Read every value below as a machine-learned estimate of what the stated method would give, not as a calculation or measurement. Some random noise has been added.

The ML-predicted HSE06 data give the pair binding strength (energy by which the neutral pair lies below its separate neutral constituents) for silicon with substitutional Na sitting right next to the In_Si substitutional defect as about 1.54 eV.
Based on ML-predicted HSE06, the interstitial trapping energy for the complex formed when the Ni_i defect joins a vacancy whose nearest neighbours include two Mg in Ge (Fd-3m) (remark: all defects neutral) is estimated at 1.50 eV.
According to ML-predicted r2SCAN+rVV10, the work of separation after relaxation for the Fe(110)/Hf-ended SrHfO3(010) (orthorhombic perovskite structure) interface after the addition of 6.0e14 B atoms per square centimetre (remark: this method failed a lab check: a work of adhesion's change between two substrates) equals 1.38 J/m2.
Method: ML-predicted r2SCAN; property: impurity-modified work of separation; structure: TiN(001) on baddeleyite-type ZrO2(-111) with Cl at 10.1 atoms per nm² trapped beneath the film (remark: not checked against measurements); value: 0.0 J/m².
Checked the ML-predicted r2SCAN interfacial dopant segregation energy for interstitial Ti at the buried interface of Sc3Si5-covered SiGe(110) (remark: an idealized interface) and got -2.09 eV.
With the ML-predicted HSE06 functional, the cluster binding energy (isolated neutral vacancy and dopants minus the neutral cluster) for the SBi3V complex in germanium works out to 7.00 eV.
This section concerns an extra Ni atom between lattice sites sitting between the Be film and the Ge(110) surface (remark: an idealized interface), whose segregation energy per dopant atom in ML-predicted r2SCAN is -1.7 eV.
The ML-predicted HSE06 prediction for the binding energy of O at a site normally held by Si and the Ag_Si substitutional defect on neighbouring sites in SiGe (F-43m) (remark: all defects neutral) is 1.0 eV.
